Surrogate-model predictions

formula  symmetry  system  functional  result
monoclinic hafnia  -  arsenic diffusing interstitially, charge state +5  estimated r²SCAN  migration barrier 2.87 eV
3C-silicon carbide  -  phosphorus diffusing interstitially, charge state -1  ML-predicted r²SCAN  migration barrier 1.59 eV
alpha-Al2O3  R-3c  P on O's site next to a vacancy of Al  estimated HSE  pair binding energy (energy cost of separating the pair) for P_O^1+ + V_Al^3- → (P_O-V_Al)^2- 2.52 eV